These calculated values have been blurred a little, so none is exact

alpha-Al2O3 [R-3c], Zn on Al's site next to a vacancy of Al by approximate HSE (remark: Zn_Al–v_Al(+2) can rearrange into a lower defect; Zn_Al–v_Al can rearrange into a lower defect; v_Al(+2) can rearrange into a lower defect; the host may rearrange around v_Al(+2); v_Al can rearrange into a lower defect) → pair binding energy for Zn_{Al}× + v_{Al}•• ⇌ (Zn_{Al}–v_{Al})•• (positive = bound) 0.28 eV
cubic indium(III) oxide, zinc–zinc complex (Zn_{In}–Zn_{In}) by approximate HSE → pair binding energy for Fermi level in the middle of the gap (positive = bound) 0.19 eV
hafnia (HfO₂) [Pca2₁], silicon–scandium complex (Si_{Hf}–Sc_{Hf}) by approximate HSE (remark: the host may rearrange around Sc_Hf–Si_Hf(+1)) → pair binding energy for Sc_{Hf}× + Si_{Hf}• ⇌ (Sc_{Hf}–Si_{Hf})• (positive = bound) 0.36 eV
diamond cubic Si [Fd-3m], Sb on Si's site next to Te on Si's site by approximate HSE → pair binding energy for neutral defects (positive = bound) 1.07 eV
4H-SiC [P63mc], O on C's site next to O on C's site by approximate HSE → pair binding energy for O_{C}× + O_{C}× ⇌ (O_{C}–O_{C})× (positive = bound) 1.27 eV
wurtzite AlN [P63mc], Hf on Al's site next to Ti on Al's site by approximate HSE → pair binding energy for neutral defects (positive = bound) 0.18 eV
zinc selenide (ZnSe), vacancy–chlorine complex (v_{Se}–Cl_{Se}) by approximate HSE → pair binding energy for Cl_{Se}• + v_{Se}•• ⇌ (Cl_{Se}–v_{Se})••• (positive = bound) -0.45 eV
baddeleyite (zirconium dioxide), germanium–carbon complex (Ge_{Zr}–C_{O}) by approximate HSE (remark: the host may rearrange around C_O–Ge_Zr(+6); C_O–Ge_Zr(+6) may not be converged; C_O(+6) may not be converged) → pair binding energy for C_{O}•••••• + Ge_{Zr}× ⇌ (C_{O}–Ge_{Zr})•••••• (positive = bound) 1.13 eV
hafnium silicate (HfSiO₄) [I4₁/amd], phosphorus–nitrogen complex (P_{Si}–N_{O}) by approximate HSE → pair binding energy for neutral defects (positive = bound) 5.26 eV
IGZO (InGaZnO₄) [P2/m], hydrogen–magnesium complex (Hᵢ–Mg_{Zn}), ordered alloy phase by approximate HSE → pair binding energy for Mg_{Zn}× + Hᵢ• ⇌ (Mg_{Zn}–Hᵢ)• (positive = bound) -0.02 eV
hexagonal lanthana, nitrogen–fluorine complex (N_{O}–F_{O}) by approximate HSE (remark: the host may rearrange around F_O–N_O(+6); F_O–N_O(+6) may not be converged; the host may rearrange around N_O(+5); N_O(+5) may not be converged) → pair binding energy for F_{O}• + N_{O}••••• ⇌ (F_{O}–N_{O})•••••• (positive = bound) -0.64 eV
monoclinic gallium(III) oxide, vacancy–titanium complex (v_{O}–Ti_{Ga}) by approximate HSE → pair binding energy for Ti_{Ga}• + v_{O}•• ⇌ (Ti_{Ga}–v_{O})••• (positive = bound) -0.74 eV
ordered Hf₀.₅Zr₀.₅O₂ [Pc], tungsten–aluminum complex (W_{Hf}–Al_{Hf}), ordered alloy phase by approximate HSE → pair binding energy for Al_{Hf}′ + W_{Hf}• ⇌ (Al_{Hf}–W_{Hf})× (positive = bound) 0.28 eV
cubic scandia [Ia-3], nitrogen–aluminum complex (N_{O}–Al_{Sc}) by approximate HSE → pair binding energy for Fermi level in the middle of the gap (positive = bound) -0.04 eV
sinoite (disilicon dinitride oxide), nitrogen–fluorine complex (N_{O}–F_{O}) by approximate HSE (remark: F_O–N_O(-2) has rearranged away from the named sites) → pair binding energy for F_{O}′ + N_{O}′ ⇌ (F_{O}–N_{O})′′ (positive = bound) -0.41 eV
2H-WS2 [P63/mmc], N on S's site next to Ta on W's site by approximate HSE → pair binding energy for N_{S}× + Ta_{W}′ ⇌ (N_{S}–Ta_{W})′ (positive = bound) -0.58 eV
2H-MoS2 [P63/mmc], W on Mo's site next to a vacancy of Mo by approximate HSE → pair binding energy for W_{Mo}× + v_{Mo}′′ ⇌ (W_{Mo}–v_{Mo})′′ (positive = bound) 0.18 eV